ML estimates for materials that may not exist (not first-principles results)

When Gd vacancy in Li3GdP2 [P-4m2] (in the growth that favours it most) is calculated with ML-r2SCAN with HSE06 band edges (remark: further charges may be stable), the formation energy with the Fermi level at midgap is 2.7 eV.
When La(Sr) in Sr2SnO4 (strontium orthostannate) [Pbam] (in the growth that favours it most) is calculated with ML-r2SCAN with HSE06 band edges (remark: further charges may be stable), the formation energy with the Fermi level at midgap is -0.9 eV.
We ran an ML model of the study of a defect (r2SCAN, against HSE06's band edges, with one trapped carrier's self-interaction removed) on interstitial Cl in Sn3GeO8 [Immm] (remark: further charges may be stable) and found that its energy of formation of the defect with the Fermi energy at the gap centre, in the growth limit that favours it is 6.1 eV.
We ran ML-r2SCAN with HSE06 band edges on Sn(As) in SrCuAsOSe2 [P2_1/m] (in the growth that favours it most) (remark: further charges may be stable) and found that its formation energy with the Fermi level at midgap is 0.8 eV.